Crystal; Symmetry; Method; Formation energy [eV per atom]
Ba4ZrAs4; P2_1/c, monoclinic; ML-r²SCAN+rVV10; -1.36
Ba2AgZn3; Fmmm; ML-DFT (r2SCAN); -0.21
Sr2Sn3O8; C2/m; ML-HSEsol; -2.23
Fr9Nd3Y2P6O28; P-1, triclinic; ML-DFT (r2SCAN); -2.81